Estimates for ideal, clean interfaces

crystal & theory & remark & W$_{sep}$ [J/m2] \\
\hline
MAX-phase Ti$_2$GaN (0001)/monoclinic Ga$_4$GeO$_8$ (20$\bar{1}$) junction & surrogate r2SCAN+rVV10 & this method failed a lab check: work of separation & 4.09 \\
CuAu (101) deposited on SrHfO$_3$ (001) & surrogate r2SCAN+rVV10 & this method failed a lab check: a work of adhesion's change between two substrates & 1.05 \\
hexagonal TaB$_2$ (0001)/α-GaGeTe (0001) junction & surrogate r2SCAN+rVV10 & this method failed a lab check: work of separation & 1.2 \\
tetragonal V$_8$N (100)/tetragonal ZnSnAs$_2$ (110) junction & surrogate r2SCAN+rVV10 & this method failed a lab check: work of separation & 3.17 \\
tetragonal Na$_2$HgO$_2$ (001)/tetragonal Sr$_2$ZnN$_2$ (001) junction & surrogate r2SCAN+rVV10 & - & 0.63 \\
hexagonal LaZn$_5$ (10$\bar{1}$0)/tetragonal Hf$_2$Ge (211) junction & surrogate r2SCAN+rVV10 & - & 2.83 \\
tetragonal ZnSnP$_2$ (110)/tetragonal MgSiAs$_2$ (110) junction & surrogate r2SCAN+rVV10 & - & 1.02 \\
hexagonal CrSb (10$\bar{1}$0)/monoclinic As$_2$S$_3$ (010) junction & surrogate r2SCAN+rVV10 & this method failed a lab check: work of separation & 0.91 \\
Fm-3m PtSn2(111) on P-3m1 La2O3(01-11) & surrogate r2SCAN+rVV10 & this method failed a lab check: work of separation & 0.71 \\
tetragonal Zr$_3$Te (110)/orthorhombic LaInO$_3$ (100) junction & surrogate r2SCAN+rVV10 & this method failed a lab check: work of separation & 3.67 \\
Li (110) deposited on YB$_6$ (111) & surrogate r2SCAN+rVV10 & this method has passed no lab check, and failed one on pairs that react & 1.45 \\
Aem2 Ta3S2(010) on Cmcm ScGe(010) & surrogate r2SCAN+rVV10 & - & 1.05 \\
R-3m SrCN2(01-12) on Aea2 Si2CN4(100) & surrogate r2SCAN+rVV10 & - & 0.94 \\
marcasite-type CuSe$_2$ (001)/fergusonite GdNbO$_4$ (110) junction & surrogate r2SCAN+rVV10 & this method failed a lab check: work of separation & 0.65 \\
orthorhombic YGe (001)/cubic TiC (100) junction & surrogate r2SCAN+rVV10 & - & 1.73 \\
rhombohedral NiBr$_2$ (0001)/tetragonal Sr$_4$P$_2$O (101) junction & surrogate r2SCAN+rVV10 & - & 0.48 \\